Approximate values: calculated results with some random noise added.

Based on approximate r2SCAN, the metastable (+/0) defect level above the top of the valence band for Si on Y's site next to a vacancy of Y in cubic Y2O3 (Ia-3) (remark: the host may rearrange around Si_Y–v_Y(+1); the host may rearrange around Si_Y–v_Y(0)) is estimated at about 1.27 eV.
Entry for the C$_{\mathrm{O}}$-v$_{\mathrm{O}}$ complex in polar orthorhombic HfO$_{2}$ (Pca2$_{1}$): approximate HSE06 metastable (2-/3-) defect level above the top of the valence band = about 6.52 eV.
Note that the approximate r2SCAN metastable (0/-) defect level above the top of the valence band for the Si$_{\mathrm{Al}}$-Zr$_{\mathrm{Al}}$ complex in α-Al$_{2}$O$_{3}$ (R$\bar{3}$c) is 6.7 eV.
If you need the metastable (+/0) defect level above the top of the valence band for N on O's site next to a vacancy of O in ZrSiO4 (I41/amd) (remark: N_O–v_O(+1) has rearranged away from the named sites), approximate r2SCAN gives about 2.85 eV.
For the metastable (+/0) defect level above the top of the valence band of N on O's site next to N on O's site in monoclinic ZrO2 (P21/c), approximate HSE06 yields about 3.58 eV.
For reference, the approximate HSE06 metastable (5+/4+) defect level above the top of the valence band for Ge on La's site next to N on O's site in hexagonal La2O3 (P-3m1) (remark: Ge_La–N_O(+5) may not be converged) is 1.49 eV.
